Properties predicted by machine learning for known or invented materials (not calculations):

Task: estimate the ML-r2SCAN+rVV10 with HSE06 band edges result for the TiSi(210) (Pnma)/CaIn<sub>2</sub>P<sub>2</sub>(10-10) (P6<sub>3</sub>/mmc) interface (remark: this method failed a lab check).
Answer: electron barrier 1.35 eV

Task: estimate the ML-r2SCAN+rVV10 with HSE06 band edges result for the ZrSi(010) (Cmcm)/AlSb(100) (F-43m) interface (remark: this method failed a lab check).
Answer: electron barrier 1.12 eV

Task: estimate the ML-r2SCAN+rVV10 with HSE06 band edges result for the ZrN(100) (Fm-3m)/MoO<sub>3</sub>(100) (Pnma) interface (remark: this method failed a lab check).
Answer: electron barrier 0.25 eV

Q: What does ML-r2SCAN+rVV10 with HSE06 band edges give for the NbN(10-11) (P-6m2)/NaF(100) (Fm-3m) interface (remark: this method failed a lab check)?
A: The electron barrier is 1.35 eV.

Task: estimate the ML-r2SCAN+rVV10 with HSE06 band edges result for the Ti<sub>3</sub>B<sub>4</sub>(001) (Immm)/Cu<sub>2</sub>CdSnS<sub>4</sub>(001) (I-42m) interface (remark: this method failed a lab check).
Answer: electron barrier 0.27 eV

Q: What does ML-r2SCAN+rVV10 with HSE06 band edges give for the PaN(100) (Fm-3m)/AlSb(100) (F-43m) interface (remark: this method failed a lab check)?
A: The electron barrier is 0.94 eV.

Q: What does ML-r2SCAN+rVV10 with HSE06 band edges give for the TiN(100) (Fm-3m)/Dy<sub>2</sub>O<sub>3</sub>(110) (Ia-3) interface (remark: this method failed a lab check; 4f levels left out)?
A: The electron barrier is 1.35 eV.

Q: What does ML-r2SCAN+rVV10 with HSE06 band edges give for the Ni<sub>3</sub>Sn<sub>4</sub>(001) (C2/m)/CaP(10-10) (P-62m) interface (remark: this method failed a lab check)?
A: The electron barrier is 0.44 eV.

Task: estimate the ML-r2SCAN+rVV10 with HSE06 band edges result for the Co<sub>2</sub>FeSi(110) (Fm-3m)/Ba<sub>3</sub>As<sub>2</sub>O<sub>8</sub>(0001) (R-3m) interface (remark: this method failed a lab check).
Answer: electron barrier 2.88 eV

Q: What does ML-r2SCAN+rVV10 with HSE06 band edges give for the SrPd<sub>5</sub>(0001) (P6/mmm)/ZnGeAs<sub>2</sub>(101) (I-42d) interface (remark: this method failed a lab check)?
A: The electron barrier is 0.72 eV.

Q: What does ML-r2SCAN+rVV10 with HSE06 band edges give for the Li(110) (Im-3m)/PbZrO<sub>3</sub>(001) (Pbam) interface (remark: this method failed a lab check)?
A: The electron barrier is -0.01 eV.

Task: estimate the ML-r2SCAN+rVV10 with HSE06 band edges result for the LaBi(100) (Fm-3m)/SmSI(0001) (R-3m) interface (remark: this method failed a lab check; 4f levels left out).
Answer: electron barrier 0.32 eV